# Properties predicted by machine learning for possibly hypothetical materials (not calculations)

When Zr₃V₂₁S₃₂ (P1) is calculated with ML-r2SCAN+rVV10, the predicted band gap is 0.11 eV.

When Y₂PdZn₃ (Pm) is calculated with ML-DFT-r2SCAN, the predicted band gap is 0.00 eV.

When CaCo₂O₄ (I4₁/a) is calculated with ML-r2SCAN+U, the predicted band gap is 1.63 eV.

We ran ML-r2SCAN+rVV10 on Ga₂Hg₂PoTe₃Br₂ (P2/c) and found that its predicted band gap is 1.26 eV.